Ir2KRhSi4Zr (space group #25), (001) surface
functional: ML-r2SCAN meta-GGA
E_ad of O using r²SCAN: -0.1 eV

Pd2V3 (space group #139), (105) surface
functional: an ML model of the study of adsorption in HSE06 (starting from r2SCAN's structures)
energy of adsorption of OH from the Heyd–Scuseria–Ernzerhof (HSE06) functional: -1.8 eV

PdTe4 (space group #5), (201) surface
functional: ML-r2SCAN meta-GGA
OH adsorption energy (r2SCAN): 0.8 eV

AlIr (space group #198), (210) surface
functional: ML-RPBE
RPBE E_ad(CH3): 0.4 eV

Pd3Ti2Hf3 (space group P63/mcm), (0001) surface
functional: ML-RPBE
RPBE-calculated hydrogen adsorption energy ΔE_H*: -0.9 eV

Ca6Mg5Sr (space group #65), (010) surface
functional: an ML model of the study of adsorption in HSE06+D4 (starting from r2SCAN+rVV10's structures)
energy of adsorption of CO from the D4-corrected HSE06 hybrid functional: -1.5 eV

V5Au (space group Cmmm), (001) surface
functional: ML-RPBE
RPBE-calculated hydrogen adsorption energy ΔE_H*: -0.9 eV

Al3Ni2Sc2 (space group #65), (010) surface
functional: ML-RPBE
RPBE-calculated hydrogen adsorption energy ΔE_H*: -0.5 eV

CMo2Sn (space group #194), (0001) surface
functional: ML-RPBE
RPBE-calculated hydrogen adsorption energy ΔE_H*: -0.7 eV

Au2Ca3Zn (space group #123), (103) surface
functional: ML-RPBE
RPBE E_ad(OOH): 1.8 eV

LaSc2Cu9 (space group R-3m), (0001) surface
functional: ML-RPBE
RPBE-calculated hydrogen adsorption energy ΔE_H*: -0.4 eV

Al2Ca3Hf8NO6 (space group #194), (0001) surface
functional: ML-RPBE
RPBE E_ad(CO): -1.5 eV

Y2Ti2N3 (space group R-3m), (10-17) surface
functional: ML-r2SCAN meta-GGA
E_ad of H using r²SCAN: -1.3 eV

Cu2O13Pd3Si3 (space group #200), (210) surface
functional: ML-r2SCAN meta-GGA
E_ad of H using r²SCAN: -2.1 eV

GaAlTeSe (space group P63mc), (11-20) surface
functional: ML-BEEF-vdW, on RPBE's structures
CO adsorption energy (BEEF-vdW): -0.5 eV

C4Hf9S2 (space group #111), (001) surface
functional: ML-BEEF-vdW, on RPBE's structures
energy of adsorption E_ad of hydrogen at the BEEF-vdW level: -0.8 eV